Neural-network predictions for materials that may not exist (not calculations)

compound & space group & case & method & remark & acceptor ionization energy (-/0) [eV] \\
\hline
LiMg2AlO4 & Cmmm & Y(Mg) & ML-DD-RSH-CAM & further charges may be stable & 8.5 \\
BaGeSiS4 & P2_1/m & N(S) & ML-r2SCAN+rVV10 with HSE06 band edges & further charges may be stable & 1.1 \\
Y2Hf2O5Se2 & I4/mmm & Mg(Y) & ML-r2SCAN with HSE06 band edges & further charges may be stable & 0.2 \\
LiPrO2 & P2_1/c & Fe(Li) & ML-DD-RSH-CAM & further charges may be stable; 4f levels left out & 5.7 \\
KBi2CuS4 & Cmc2_1 & Mg(Bi) & ML-r2SCAN with HSE06 band edges & further charges may be stable & 0.1 \\
Na2BeSiTe4 & I-42m & Na(Be) & ML-r2SCAN+rVV10 with HSE06 band edges & further charges may be stable & 0.1 \\
Cd4Te3S & Pmm2 & Li on Cd's site & ML-HSE & further charges may be stable & 0.0 \\
Ta2O5 & Cm & W on Ta's site & ML-r2SCAN with HSE06 band edges & further charges may be stable & 4.4 \\
K2Au2SiS4 & P-1 & v(K) & ML-r2SCAN+rVV10 with HSE06 band edges & further charges may be stable & 0.4 \\
magnesium hexafluorostannate & R-3 & Co(Sn) & ML-HSE & further charges may be stable & 3.2 \\
sodium metatantalate & R-3 & v(Ta) & ML-HSE & further charges may be stable & 2.4 \\
Ca3TiZr2N6 & C2/m & Ca(Zr) & ML-r2SCAN with HSE06 band edges & further charges may be stable & 0.0 \\